Estimates, from a fitted model

For each compound: ML-estimated highest optical phonon frequency [cm⁻¹]; ML-estimated average volume per atom [Å^3]; ML-estimated point of fusion [K]; ML-estimated incompressibility [GPa]
BiYTeSe₂ is 187 29.4 1351 40.8
FeSe₀.₆S₀.₄ is 348 17.92 1268 38.8
bromine(I) chloride (BrCl) is 414 30.6 219 7.5
Y₄Co₂Te₄H₆Cl is 1206 17.64 1285 53
Cu2AsBrO4 (P21/m) is 871 14.62 1042 48.6
LuAsS₄ is 432 23.2 1176 42.2
PrAgIr₂ is 213 18.81 1652 145
TbTeCl is 223 28.5 1468 47.0
Ca₃MgRhO₆ (R3̄c) is 658 11.92 1792 132
La₃AuO₆ is 624 15.54 2039 129
Fe₀.₈Co₀.₂CO₃ is 1469 10.05 1187 114
Tm₃Zn₃As₅ is 237 21.7 1665 68
CsAg₃O₂ is 518 23.2 897 22.4
Mg₂HgP₂ is 318 20.5 1215 59
MgCa₂Al₂N₄ is 786 12.50 1900 126
Bi₄CuO₇ is 623 15.25 1197 63
CaSrBO₃F is 1372 13.87 1842 86
Sr2Mn2Te2PtO14 is 733 13.06 1508 94
FeN₃ is 1724 11.41 776 65
HgSn3Se7N5O8 is 1196 20.3 702 25.7
Rb₀.₂Cs₀.₈CuF₃ is 543 16.75 943 33.0
Y₂Ti₂Sb₃H₂₀ is 1980 11.60 616 28.9
Er₁.₇₅Lu₀.₂₅OS₂ (P2₁/c) is 489 18.91 1933 102
Ho(BO2)3 is 1426 9.58 1512 158
Ba5CrCo3O11 is 786 16.04 1600 87
TmZn₂In is 182 19.75 1223 76
Sr₃Ca₂Si₂N₆ is 931 15.60 1751 96
MgGe₂B₁₂ is 1032 9.54 1934 153
Ta₃Br₈ (R3̄m) is 276 26.7 918 22.1
MoH₃CO₆ is 3172 11.04 579 22.4
B₆Ca₀.₉₅Eu₀.₀₅ (Pm3̄m) is 1320 10.31 2531 159
SrFePO₄ is 1050 12.95 1518 84